Calculated results with some random noise added

crystal, symmetry, system, theory, remark, (+/0) donor level below the conduction band [eV]
monoclinic HfO₂, P2₁/c, Y–Y complex (Y_Hf–Y_Hf), approximate HSE, the host may rearrange around Y_Hf–Y_Hf(+1), 5.08